{"compound": "Ca₂In₄LaSr", "space_group": "R-3m, No. 166", "method": "ML-DFT (r2SCAN)", "electrical resistivity at 300 K [μΩ·cm]": 36.2}